* LiLa2VO6 (space group C2, monoclinic): ML-r2SCAN modulus of elasticity in shear 43.6 GPa
* Au2(SeO3)2(SeO4) (space group Cmc21, orthorhombic), F_O: ML-HSE06 (remark: further charges may be stable) acceptor ionization energy (0/-) 2.52 eV